Estimated by a model fitted to DFT

ML-estimated HSE06 hybrid DFT run on rutile titanium(IV) oxide in No. 136, pair made of interstitial Ti and a W-for-Ti substitution (remark: shallow levels aren't counted) finished: (2+/1+) thermodynamic transition level above the valence band edge = 3.09 eV
ML-predicted HSE06 hybrid DFT run on bixbyite indium sesquioxide, pair made of interstitial O and a Ca-for-In substitution (remark: shallow levels aren't counted) finished: (1+/0) thermodynamic transition level above the valence band edge = 1.24 eV
ML-estimated HSE06 hybrid DFT run on α-quartz germanium oxide, pair made of a Mg-for-Ge substitution and a Li-for-Ge substitution (remark: shallow levels aren't counted) finished: (0/1-) thermodynamic transition level above the valence band edge = 1.91 eV
estimated HSE06 hybrid DFT run on corundum (aluminium oxide), pair made of a Ta-for-Al substitution and a S-for-O substitution (remark: shallow levels aren't counted) finished: (1+/0) thermodynamic transition level above the valence band edge = 5.71 eV
ML-estimated HSE06 hybrid DFT run on zinc monoxide, pair made of an interstitial N atom and a S-for-O substitution (remark: shallow levels aren't counted) finished: (1+/0) thermodynamic transition level above the valence band edge = 1.33 eV
ML-estimated HSE06 hybrid DFT run on HfZrO4 in Pc, Mg on Zr's site next to Re on Hf's site, an ordered alloy (remark: shallow levels aren't counted) finished: (1+/0) thermodynamic transition level above the valence band edge = 2.73 eV
ML-estimated HSE06 hybrid DFT run on monoclinic HfO2 in P21/c, C on O's site next to W on Hf's site (remark: shallow levels aren't counted) finished: (2-/3-) thermodynamic transition level above the valence band edge = 5.64 eV
ML-predicted HSE06 hybrid DFT run on zinc-blende ZnSe in F-43m, C on Zn's site next to interstitial Zn (remark: shallow levels aren't counted) finished: (4+/2+) thermodynamic transition level above the valence band edge = 0.12 eV
ML-predicted HSE06 hybrid DFT run on elemental silicon, pair made of an interstitial Na atom and a substitutional S atom (remark: shallow levels aren't counted) finished: (1+/0) thermodynamic transition level above the valence band edge = 1.04 eV
ML-estimated HSE06 hybrid DFT run on magnesium monoxide, pair made of a C-for-O substitution and a C-for-Mg substitution (remark: shallow levels aren't counted) finished: (0/2-) thermodynamic transition level above the valence band edge = 4.99 eV
surrogate HSE06 hybrid DFT run on m-zirconium oxide, pair made of an interstitial Cl atom and a Ca-for-Zr substitution (remark: shallow levels aren't counted) finished: (2-/3-) thermodynamic transition level above the valence band edge = 3.99 eV
estimated HSE06 hybrid DFT run on 2H-tungsten(IV) sulfide in No. 194, pair made of a S vacancy defect and a Re-for-W substitution (remark: shallow levels aren't counted) finished: (0/1-) thermodynamic transition level above the valence band edge = 1.04 eV
ML-estimated HSE06 hybrid DFT run on monoclinic gallia, pair made of interstitial Ga and a Na-for-Ga substitution (remark: shallow levels aren't counted) finished: (2+/1+) thermodynamic transition level above the valence band edge = 0.63 eV
ML-estimated HSE06 hybrid DFT run on cubic scandium(III) oxide in No. 206, pair made of a Sc vacancy defect and a K-for-Sc substitution (remark: shallow levels aren't counted) finished: (3-/5-) thermodynamic transition level above the valence band edge = 2.73 eV
ML-predicted HSE06 hybrid DFT run on gallium mononitride, pair made of a Si-for-N substitution and a C-for-Ga substitution (remark: shallow levels aren't counted) finished: (1+/0) thermodynamic transition level above the valence band edge = 1.17 eV
estimated HSE06 hybrid DFT run on low quartz (silicon(IV) oxide), pair made of an interstitial Cr atom and a F-for-O substitution (remark: shallow levels aren't counted) finished: (1+/0) thermodynamic transition level above the valence band edge = 4.99 eV
estimated HSE06 hybrid DFT run on aluminium nitride, pair made of a Re-for-Al substitution and a Mn-for-Al substitution (remark: shallow levels aren't counted) finished: (1-/2-) thermodynamic transition level above the valence band edge = 5.03 eV
ML-estimated HSE06 hybrid DFT run on 2H-tungsten(IV) selenide in No. 194, pair made of a Ge-for-W substitution and an Ag-for-W substitution (remark: shallow levels aren't counted) finished: (0/1-) thermodynamic transition level above the valence band edge = 0.26 eV
estimated HSE06 hybrid DFT run on gallium monoarsenide, pair made of an interstitial vanadium atom and a Sn-for-Ga substitution (remark: shallow levels aren't counted) finished: (3+/2+) thermodynamic transition level above the valence band edge = 0.07 eV
estimated HSE06 hybrid DFT run on zinc-blende GaSb in F-43m, Mo on Ga's site next to S on Sb's site (remark: shallow levels aren't counted) finished: (2+/1+) thermodynamic transition level above the valence band edge = 0.11 eV
estimated HSE06 hybrid DFT run on ceria (CeO2) in Fm-3m, Na on Ce's site next to interstitial Be (remark: shallow levels aren't counted) finished: (2+/1+) thermodynamic transition level above the valence band edge = 0.54 eV
estimated HSE06 hybrid DFT run on 4H-carborundum in No. 186, pair made of a Pd-for-C substitution and a P-for-C substitution (remark: shallow levels aren't counted) finished: (0/1-) thermodynamic transition level above the valence band edge = 2.42 eV
ML-estimated HSE06 hybrid DFT run on indium gallium zinc oxide in No. 10, pair made of interstitial O and an In vacancy defect, ordered alloy phase (remark: shallow levels aren't counted) finished: (2+/1+) thermodynamic transition level above the valence band edge = 0.43 eV
ML-HSE06 hybrid DFT run on disilicon dinitride oxide in No. 36, pair made of an interstitial Be atom and a Ti-for-Si substitution (remark: shallow levels aren't counted) finished: (0/1-) thermodynamic transition level above the valence band edge = 5.34 eV